Q: What does an ML model of a dielectric-dependent hybrid with spin–orbit coupling give for PbHf0.25Ti0.75O3/AgTaS3 on CaHfO3(001) (remark: this method failed a lab check)?
A: The barrier height for holes going from PbHf0.25Ti0.75O3 to AgTaS3 is 0.53 eV.

Q: What does ML-r2SCAN+rVV10 with HSE06 band edges give for P42/mnm V8N(100) on C2/m Zn2V2O7(021) (remark: this method failed a lab check)?
A: The n-type SBH is 0.32 eV.

Q: What does ML-r2SCAN+rVV10 with HSE06 band edges give for R-3m Sr2NI(10-11) on R-3 Y6WO12(01-12), fit 2?
A: The barrier height for holes going from Sr2NI to Y6WO12 is 2.26 eV.

Task: estimate the ML-r2SCAN+rVV10 result for melt-quenched amorphous Te83Se13In4 (remark: a learned potential made the glass).
Answer: formation energy 0.07 eV atom⁻¹

Q: What does ML-r²SCAN give for melt-quenched amorphous Hf0.81B0.19O0.76N0.76 (remark: a learned potential made the glass)?
A: The static k value is 21.8.

Q: What does ML-r2SCAN+rVV10 give for CaS(100) (Fm-3m) on a Ba4Sb2O(001) (I4/mmm) substrate (remark: this method failed a lab check)?
A: The work of separation is 0.59 J m⁻².

Q: What does ML-HSE give for the (31-1) surface plane of Sr2Hf3O8 in C2/m (from the bulk band edges)?
A: The E_vac − E_VBM is 7.32 eV.

Task: estimate the ML-r2SCAN+U result for Bi17W3O34 in P1.
Answer: formation enthalpy -1.57 eV atom⁻¹